1. Mo3Zr electrode on a-ZrO2, with 7 O/nm² at the interface: ML-r²SCAN (remark: a learned potential made the glass) unrelaxed work of separation 3.30 J/m²
2. YRh electrode on a-HfO2: ML-r²SCAN (remark: a learned potential made the glass) unrelaxed work of separation 3.15 J/m²
3. largely disordered Al3Mg on amorphous ZrO2 with 4.5 O/nm² between them: ML-r²SCAN (remark: a learned potential made the glass) unrelaxed work of separation 3.41 J/m²
4. HfPb electrode on a-HfO2: ML-r²SCAN (remark: a learned potential made the glass) unrelaxed work of separation 1.51 J/m²
5. largely disordered BeOs on amorphous Al2O3: ML-r²SCAN (remark: a learned potential made the glass) unrelaxed work of separation 2.74 J/m²
6. crystalline TaTiC2 electrode on a-Al2O3: ML-r²SCAN (remark: a learned potential made the glass) unrelaxed work of separation 1.22 J/m²
7. crystalline PtZn electrode on a-SiO2: ML-r²SCAN (remark: a learned potential made the glass) unrelaxed work of separation 0.43 J/m²
8. crystalline Mo3VN4 on amorphous Al2O3: ML-r²SCAN (remark: a learned potential made the glass) unrelaxed work of separation 1.40 J/m²
9. GaTi electrode on a-HfSiO4: ML-r²SCAN (remark: a learned potential made the glass) unrelaxed work of separation 1.20 J/m²
10. Bi3Cu electrode on a-SiO2: ML-r²SCAN (remark: a learned potential made the glass) unrelaxed work of separation 0.04 J/m²
11. Os3Ag electrode on a-SiO2: ML-r²SCAN (remark: a learned potential made the glass) unrelaxed work of separation 0.48 J/m²
12. Hf3Re electrode on a-HfSiO4: ML-r²SCAN (remark: a learned potential made the glass) unrelaxed work of separation 2.82 J/m²